Estimated by a model fitted to DFT

* cuprite Cu2O, Ba on Cu's site next to Ga on Cu's site: ML-estimated HSE06 defect-pair binding energy for Ba_Cu(+1) + Ga_Cu(+1) → Ba_Cu–Ga_Cu(+2) -0.38 eV
* α-Al2O3, Ca replacing an Al atom beside Al on the O site: ML-predicted HSE06 charge-conserving binding energy for Al_O(+5) + Ca_Al(0) → Al_O–Ca_Al(+5) 3.47 eV
* InP [F-43m], Al_i in charge state +3, zinc-blende: ML-r2SCAN energy barrier for diffusion (excluding formation) 1.4 eV
* AlN [P63mc], interstitial Ge [+2], wurtzite: surrogate r2SCAN migration barrier 1.06 eV
* TaN [P-6m2], Te_N with a neighbouring V_N, WC-type: estimated r2SCAN long-range migration barrier 5.57 eV
* m-HfO2, Nb_Hf-Li_i pair: ML-estimated HSE06 (remark: shallow levels aren't counted) +1/0 thermodynamic level (from VBM) 4.15 eV
* 4H-SiC, Au_C substitutional defect paired with Be at a site normally held by Si at nearest-neighbour distance: ML-HSE06 binding energy with pair and constituents neutral 3.5 eV
* β-Ga2O3, Cr_i defect as a nearest neighbour of the K-on-Ga substitution: surrogate HSE06 energy lowering upon pairing, K_Ga(0) + Cr_i(+3) → K_Ga–Cr_i(+3) 1.08 eV